These calculated values have been blurred a little, so none is exact.

Approximate hybrid DFT (HSE06) predicts the metastable Ec − ε(0/-) for C on Al's site next to Ga on Al's site in α-Al2O3 (R-3c) (remark: C_Al–Ga_Al(-1) has rearranged away from the named sites) to be 3.04 eV.
Note that the approximate r2SCAN+rVV10 with HSE06 band edges ΔEc (Zr2N2S relative to WS2) for P63/mmc Zr2N2S(0001) on P63/mmc WS2(0001) is about -0.37 eV.
According to approximate HSE06 + spin-orbit coupling, the E_seg (bulk → site) for Ga for Si in plane 3 (site 4, with 4 Si as neighbours) at a contact of amorphous Co0.50Si0.50 on Si, sample 3 equals about -0.35 eV.
According to approximate hybrid DFT (HSE06), the metastable ε(+/0) − Ev for Cl on Te's site next to Cl on Te's site in ZnTe (F-43m) (remark: the host may rearrange around Cl_Te–Cl_Te(0)) equals 0.9 eV.
For the site energy inside Si0.5Ge0.5 with respect to that inside Ge of substitutional As on Ge or Si sites at the Si0.5Ge0.5/Ge(001) interface (1.55×10¹⁴ cm⁻²) (remark: the alloy is an ordered stand-in), approximate hybrid DFT (HSE06) yields about -0.2 eV.
The approximate DFT (r2SCAN) functional places the ε(-/2-) − Ev for a missing O atom complexed with Sn replacing Hf in monoclinic hafnium oxide (P21/c) at 4.25 eV.
Estimated ΔEc (β-Al0.75In0.25GaO3 relative to β-Ga2O3) for the β-Ga2O3/β-In0.25Al0.75GaO3 heterojunction (substrate: β-AlGaO3(001)) (approximate dielectric-dependent hybrid + spin-orbit coupling): 0.47 eV.
Evaluating the binding energy of the complex for (C_Ga–N_i) (q = +2) formed from C_Ga (q = +1) + N_i (q = +1) (isolated defects minus complex) for a N interstitial complexed with C replacing Ga in gallium nitride with approximate DFT (r2SCAN) gives 1.4 eV.
In approximate hybrid DFT (HSE06), the binding energy of the complex for neutral defects (isolated defects minus complex) associated with Mg replacing Hf complexed with In replacing Hf in monoclinic hafnium oxide (P21/c) (remark: the host may rearrange around In_Hf–Mg_Hf(0)) is about 1.2 eV.
The approximate hybrid DFT (HSE06) value of the ε(0/-) − Ev for S on O's site next to interstitial Li in monoclinic HfO2 (P21/c) (remark: some electrons of S_O–Li_i(0) may be the host's own; some electrons of S_O–Li_i(-1) may be the host's own; a level of S_O–Li_i may be missing) is 5.24 eV.
We consider a film of Cs2O (0001) (R-3m) on Rb2PbCl6 (111) (Fm-3m), for which the approximate r2SCAN+rVV10 work per unit area to separate the interface into two free surfaces is about 1.01 J/m^2.
Checked the approximate r2SCAN with HSE06 band edges ΦBp for a Mn5Si3/Si (111) Schottky junction (remark: this method failed its lab check) and got 0.5 eV.
System: the CaZrO3/KNb0.25Ta0.75O3 heterojunction (substrate: SrTiO3(001)) (remark: this method failed a lab check: barrier for electrons); functional: approximate dielectric-dependent hybrid + spin-orbit coupling; ΔEc (KTa0.75Nb0.25O3 relative to CaZrO3): -2.9 eV.
The predicted ε(2-/3-) − Ev for Cl replacing O complexed with C replacing Al in α-alumina (R-3c) (remark: C_Al–Cl_O(-2) can rearrange into a lower defect; C_Al–Cl_O(-2) has rearranged away from the named sites; C_Al–Cl_O(-3) has rearranged away from the named sites; C_Al–Cl_O can rearrange into a lower defect), using approximate hybrid DFT (HSE06), is 6.4 eV.
The activation energy for diffusion for diffusion of Ta-site W via Ta vacancies in bcc tantalum, according to approximate DFT (r2SCAN), is 4.43 eV.
With the approximate r2SCAN+rVV10 with HSE06 band edges functional, the ΔEc (ZrNI relative to In2Se3-oct) for 1L-ZrNI/1L-In2Se3-oct (remark: unreliable, as it has next to no gap) works out to 0.70 eV.
